# Properties predicted by machine learning

ML-HSE06 with spin–orbit coupling run on In0.8125Al0.1875As/Cd0.75Mg0.25S on In0.8125Al0.1875As(001) (remark: this method failed a lab check) finished: conduction band step from In₀.₈₁₂₅Al₀.₁₈₇₅As to Cd₀.₇₅Mg₀.₂₅S = 0.29 eV
ML-HSE06 with spin–orbit coupling run on InₓAl₁₋ₓAs (x = 0.5)–InₓGa₁₋ₓAs (x = 0.25) heterointerface on a (001) In₀.₈₇₅Al₀.₁₂₅As substrate (remark: this method failed a lab check) finished: conduction band step from In₀.₅Al₀.₅As to In₀.₂₅Ga₀.₇₅As = -0.49 eV
ML-HSE06 with spin–orbit coupling run on In0.4375Ga0.5625P0.1875Sb0.8125/In0.25Al0.75Sb on In0.375Ga0.625As(001) (remark: this method failed a lab check) finished: conduction band step from In₀.₄₃₇₅Ga₀.₅₆₂₅P₀.₁₈₇₅Sb₀.₈₁₂₅ to In₀.₂₅Al₀.₇₅Sb = 0.11 eV
ML-HSE06 with spin–orbit coupling run on In₀.₇₅Ga₀.₂₅As₀.₈₁₂₅Sb₀.₁₈₇₅–ZnTe heterointerface on a (110) GaSb substrate (remark: this method failed a lab check) finished: conduction band step from In₀.₇₅Ga₀.₂₅As₀.₈₁₂₅Sb₀.₁₈₇₅ to ZnTe = 1.54 eV
ML-HSE06 with spin–orbit coupling run on MgS₁₋ₓTeₓ (x = 0.6875)–ZnₓMg₁₋ₓTe (x = 0.3125) heterointerface on a (001) Zn₀.₁₈₇₅Cd₀.₈₁₂₅Te substrate (remark: this method failed a lab check) finished: conduction band step from MgS₀.₃₁₂₅Te₀.₆₈₇₅ to Zn₀.₃₁₂₅Mg₀.₆₈₇₅Te = 0.12 eV
ML-HSE06 with spin–orbit coupling run on CdSe–InP₁₋ₓSbₓ (x = 0.5) heterointerface on a (001) GaSb substrate (remark: this method failed a lab check) finished: conduction band step from CdSe to InP₀.₅Sb₀.₅ = 0.21 eV
ML-HSE06 with spin–orbit coupling run on InAs₁₋ₓSbₓ (x = 0.125)–InP₁₋ₓSbₓ (x = 0.375) heterointerface on a (110) In₀.₈₇₅Ga₀.₁₂₅As substrate (remark: this method failed a lab check) finished: conduction band step from InAs₀.₈₇₅Sb₀.₁₂₅ to InP₀.₆₂₅Sb₀.₃₇₅ = 0.40 eV
ML-HSE06 with spin–orbit coupling run on InP–InₓGa₁₋ₓP (x = 0.5625) heterointerface on a (001) InAs substrate (remark: this method failed a lab check) finished: conduction band step from InP to In₀.₅₆₂₅Ga₀.₄₃₇₅P = 0.06 eV